Estimates, from a fitted model

Columns: ML-estimated band gap E_g [eV]; ML-estimated formation enthalpy [eV/atom]; ML-estimated modulus of rigidity [GPa]; ML-estimated ε_∞; ML-estimated thermal conductivity [W/(m K)]
Ag3La2RbSe5 (Cmcm, No. 63) = 1.9, -1.3, 20.1, 6.9, 0.61
Te0.99Bi0.01Pb = 0.30, -0.36, 23.2, 33, 2.03
Al0.3Ga0.7P = 2.4, -0.60, 52, 9, 29.7
GeIn4S7 = 2.1, -0.65, 21.3, 7.0, 1.18
Fe4N2Se3 = 0.78, -0.26, 40.4, 12, 6.9
BiSe0.5S0.5I = 1.4, -0.38, 11.8, 10, 0.58
Br4Cs2GeI2 (Fm-3m, No. 225) = 1.7, -1.2, 5.9, 4.1, 0.395
Cd0.1Hg0.9Te = 0.15, -0.20, 14.3, 13, 0.93